## GdS3Si (space group P2_1/c), gadolinium-on-sulfur antisite defect, under the most favorable growth conditions for the defect
ML-r2SCAN with HSE06 band edges results
remark: further charges may be stable
formation energy with Fermi level in mid gap: 3.80 eV

## SSe4Zn5 (space group R3m), zinc-site calcium, under the most favorable growth conditions for the defect
ML-r2SCAN with HSE06 band edges results
remark: further charges may be stable
formation energy with Fermi level in mid gap: 0.95 eV

## Cd12GeS16Zn3 (space group I-43m), zinc-site aluminum
an ML model of the study of a defect (r2SCAN, against HSE06's band edges) results
remark: further charges may be stable
defect's formation energy in mid-gap, under the growth that favours it: -0.17 eV

## GeNa4O4 (space group P-1), germanium-site nitrogen, under the most favorable growth conditions for the defect
ML-r2SCAN with HSE06 band edges results
remark: further charges may be stable
formation energy with Fermi level in mid gap: 3.87 eV

## CdBe2Se3 (space group Fdd2), In on Se's site
an ML model of the study of a defect (r2SCAN, against HSE06's band edges, with one trapped carrier's self-interaction removed) results
remark: further charges may be stable
defect's formation energy in mid-gap, under the growth that favours it: 3.08 eV

## SbY (space group F-43m), antimony-site tin, under the most favorable growth conditions for the defect
ML-r2SCAN with HSE06 band edges results
remark: further charges may be stable
formation energy with Fermi level in mid gap: 1.05 eV

## Li2MgSi (space group P-43m), magnesium-site terbium, under the most favorable growth conditions for the defect
ML-r2SCAN with HSE06 band edges results
remark: further charges may be stable
formation energy with Fermi level in mid gap: 1.22 eV

## Al4As2CaP4 (space group Pc), aluminum-site silicon, under the most favorable growth conditions for the defect
ML-r2SCAN with HSE06 band edges results
remark: further charges may be stable
formation energy with Fermi level in mid gap: 0.58 eV